ML estimates for known or invented materials (not calculations):

| Compound | Space group | Case | Functional | Remark | Result |
|---|---|---|---|---|---|
| Ba₉Sr₂In₄Pd₄Rh₄ | Cm, #8 | - | ML-r2SCAN+rVV10 | - | K0 29.0 GPa |
| bcc Cr | - | Mo at infinite dilution | ML-DFT (r2SCAN) | - | enthalpy of dissolution of the solute from its elemental form 0.59 eV |
| Cu₂MnSnTe₄ | I4̄2m, #121 | - | ML-DFT (r2SCAN) | - | high-frequency dielectric constant ε∞ (r2SCAN) 13.0 |
| Tl2Ti2O7 | C2/m | neutral O vacancy, O-rich | ML-DFT (r2SCAN) | - | energy of formation 2.15 eV |
| ScGa₃C₅N₈ | Cm, #8 | - | ML-r2SCAN+rVV10 | without LO-TO splitting | highest Γ-point phonon frequency 2321 cm^-1 |
| Ba₄TiPtO₈ | P2₁/m, #11 | - | ML-hybrid DFT (HSE06) | - | estimated Eg 3.43 eV |
| glassy Ga-Y-O (cation ratio Ga:Y = 95:5) | - | - | ML-DFT (r2SCAN) | a learned potential made the glass | estimated bandgap energy with band tails included 3.19 eV |
| Ca2Pt3O8 | C2/m | - | ML-DFT (r2SCAN) | - | ε∞ 5.39 |
| MoTa/amorphous Al₂O₃ | - | - | ML-DFT (r2SCAN) | a learned potential made the glass | unrelaxed Wad 2.65 J/m2 |
| NbFeSb(110) [F4̄3m]/Cu₂SiSe₃(010) [Cc] heterointerface | - | - | ML-r2SCAN+rVV10 with HSE06 band edges | - | valence band offset (NbFeSb relative to Cu₂SiSe₃) 0.09 eV |
| Sr₁₅Zn₆TeP₂ | Amm2, #38 | - | ML-r2SCAN+rVV10 | - | plasma energy ħω_p 1.54 eV |
| P | R3̄m, #166 | Al at infinite dilution | ML-r2SCAN+rVV10 | - | enthalpy of dissolution of the solute from its elemental form 0.09 eV |
| Sr₂CrNbS₆ | Fm3̄m, #225 | - | ML-hybrid DFT (HSE06) | - | ε∞ 10.3 |
| Ni3MnO4 | Pm-3m | - | ML-r2SCAN+U+rVV10 | - | effective hole mass 1.31 mₑ |
| InGaO₃(0001) [P6₃/mmc]/LiBr(100) [Fm3̄m] heterointerface, lattice match 2 | - | - | ML-r2SCAN+rVV10 with HSE06 band edges | - | valence band offset (InGaO₃ relative to LiBr) -1.56 eV |
| SiSb2Se6 | R3 | - | ML-r2SCAN and r2SCAN+rVV10 | - | static k value 20.3 |